Machine-learning estimates, not calculations

GeF$_{2}$ (100)/AgAlS$_{2}$ (110) by ML-predicted r²SCAN+rVV10 → work of separation (WoS) 0.4 J m⁻²
Pb (111) on an Al$_{2}$O$_{3}$ (0001) (corundum type) substrate by ML-predicted r²SCAN+rVV10 (remark: this method failed a lab check: a work of adhesion's change between two substrates) → interfacial cleavage energy 0.6 J m⁻²
Hf$_{2}$Ge (211)/hexagonal Si$_{3}$N$_{4}$ (10$\bar{1}$0) by ML-predicted r²SCAN+rVV10 (remark: this method failed a lab check: work of separation) → work of separation (WoS) 2.8 J m⁻²
RuAl(110) on PbO(001) (litharge structure) by ML-predicted r²SCAN+rVV10 (remark: this method failed a lab check: a work of adhesion's change between two substrates) → interfacial cleavage energy 1 J m⁻²
SrSb$_{2}$O$_{6}$ (11$\bar{2}$0)/cubic HfO$_{2}$ (111) by ML-predicted r²SCAN+rVV10 → work of separation (WoS) 1.9 J m⁻²
Pnma Co2Si(001) on Immm K2PtS2(011) by ML-predicted r²SCAN+rVV10 (remark: this method failed a lab check: work of separation) → work of separation (WoS) 0.9 J m⁻²
I41md NbP(001) on Fddd RuAl2(001) by ML-predicted r²SCAN+rVV10 (remark: this method failed a lab check: work of separation) → work of separation (WoS) 3.9 J m⁻²
Fm-3m Pt(110) on I41/a CaWO4(001) by ML-predicted r²SCAN+rVV10 (remark: this method failed a lab check: work of separation) → work of separation (WoS) 1 J m⁻²
GaP (100)/InGaP$_{2}$ (001) [zincblende (100)] by ML-predicted r²SCAN+rVV10 → work of separation (WoS) 2.2 J m⁻²
Hf (0001)/PbBr$_{2}$ (001) by ML-predicted r²SCAN+rVV10 (remark: this method failed a lab check: work of separation) → work of separation (WoS) 1.8 J m⁻²
Pbam Ru5Si3(110) on P63/mmc Ho(0001) by ML-predicted r²SCAN+rVV10 → work of separation (WoS) 4.2 J m⁻²
Sc$_{3}$InN (110)/Hf$_{5}$Te$_{4}$ (110) by ML-predicted r²SCAN+rVV10 → work of separation (WoS) 1.3 J m⁻²
TiAl (001)/Pd$_{20}$Te$_{7}$ (11$\bar{2}$0) by ML-predicted r²SCAN+rVV10 → work of separation (WoS) 4 J m⁻²
NaLuS$_{2}$ (0001)/SrZnO$_{2}$ (001) by ML-predicted r²SCAN+rVV10 → work of separation (WoS) 0.6 J m⁻²
PrScO$_{3}$ (100)/Bi$_{2}$GeO$_{5}$ (110) by ML-predicted r²SCAN+rVV10 → work of separation (WoS) 1.5 J m⁻²
NdPt$_{2}$ (110)/LaScO$_{3}$ (100) by ML-predicted r²SCAN+rVV10 (remark: this method failed a lab check: work of separation) → work of separation (WoS) 1.8 J m⁻²
LaRu$_{2}$ (100)/PtSn$_{2}$ (111) by ML-predicted r²SCAN+rVV10 → work of separation (WoS) 2.4 J m⁻²
NbB$_{2}$ (10$\bar{1}$1)/Mg$_{3}$NF$_{3}$ (100) by ML-predicted r²SCAN+rVV10 (remark: this method failed a lab check: work of separation) → work of separation (WoS) 1.1 J m⁻²
Pm-3m LaB6(111) on F-43m GaAs(110) by ML-predicted r²SCAN+rVV10 (remark: this method failed a lab check: work of separation) → work of separation (WoS) 0.9 J m⁻²
Cu$_{3}$Au (100)/Sc$_{2}$Se$_{3}$ (001) by ML-predicted r²SCAN+rVV10 (remark: this method failed a lab check: work of separation) → work of separation (WoS) 1.3 J m⁻²
Cs$_{2}$SnCl$_{6}$ (100)/SrO$_{2}$ (001) by ML-predicted r²SCAN+rVV10 → work of separation (WoS) 0.2 J m⁻²
AgSbF$_{6}$ (100)/BaCl$_{2}$ (100) by ML-predicted r²SCAN+rVV10 → work of separation (WoS) 0.4 J m⁻²
β-W (100)/AgScO$_{2}$ (01$\bar{1}$2) by ML-predicted r²SCAN+rVV10 (remark: this method failed a lab check: work of separation) → work of separation (WoS) 2.5 J m⁻²
NbSi2(10-10) [P6222] on K2PtCl6(100) [Fm-3m] by ML-predicted r²SCAN+rVV10 (remark: this method failed a lab check: work of separation) → work of separation (WoS) 1.4 J m⁻²